Task: estimate the ML-r²SCAN result for Ba2Mg6Mn6Ga6Pd9 (R3m, No. 160).
Answer: wavelength at the reflectance minimum 452 nm